Estimates, from a fitted model

# ML-estimated Debye temperature [K]; ML-estimated average atomic volume [Å³]; ML-estimated energy of formation [eV/atom]
La0.85Tb0.15InAg2 is 175 22.7 -0.39
LaNaO7P2 is 428 13.15 -3.00
SrSb0.05As1.95Cu2 is 258 19.03 -0.59
GeIrTb is 298 18.64 -0.96
ScSe4Tl is 183 26.2 -0.88
Al2Ca2F2OP2 is 440 15.85 -2.55
Ag4Al3In5S6Se8 is 202 24.8 -0.73
YNi2B1.97P0.03Si is 524 12.12 -0.65
AgGePr is 286 22.2 -0.68
Al4Se3 is 316 22.5 -0.70
B12Nb is 992 7.60 -0.19
Nd2Re3Sn5 is 248 22.0 -0.35
Y4InNi4 is 261 20.4 -0.46
In2RbTe3 is 133 37.4 -0.66
Pr3Si4Pd4 is 282 19.41 -0.96
LaNi2Sb2 is 267 19.87 -0.74
Sr2Ga3(AsO)2 is 281 19.73 -1.59
AlIr2Ta3 is 313 16.17 -0.66
Ga13Li7 is 316 16.75 -0.25
LuPd0.94Pt0.06Bi is 199 23.5 -0.94
KP2 is 244 27.4 -0.47
FePb is 206 19.92 0.16
Ti2Zr is 305 19.58 -0.04
Nb0.0335Ir0.6365O2 is 372 11.87 -0.71